These calculated values have been blurred a little, so none is exact

Task: estimate the approximate HSE06 result for the La$_{Zr}$-Mg$_{Hf}$ associate in ordered Hf$_{0.5}$Zr$_{0.5}$O$_{2}$ [Pc, no. 7] (an ordered alloy).
Answer: pair binding energy for La$_{Zr}^{-}$ + Mg$_{Hf}^{2-}$ → (La$_{Zr}$–Mg$_{Hf}$)$^{3-}$ (positive means attraction) -0.3 eV

Q: What does approximate HSE06 give for the Mg$_{In}$-Si$_{In}$ associate in c-In$_{2}$O$_{3}$?
A: The pair binding energy for Mg$_{In}^{-}$ + Si$_{In}^{+}$ → (Mg$_{In}$–Si$_{In}$)$^{0}$ (positive means attraction) is 0.4 eV.

Q: What does approximate HSE06 give for Ba on Hf's site next to interstitial Li in monoclinic HfO2 [P21/c] (remark: the host may rearrange around Ba_Hf(0))?
A: The pair binding energy for neutral pair from neutral constituents (positive means attraction) is 4 eV.

Q: What does approximate HSE06 give for interstitial F next to interstitial H in InGaZnO4 [P2/m] (an ordered alloy) (remark: F_i can rearrange into a lower defect)?
A: The pair binding energy for F$_{i}^{-}$ + H$_{i}^{+}$ → (F$_{i}$–H$_{i}$)$^{0}$ (positive means attraction) is 0.77 eV.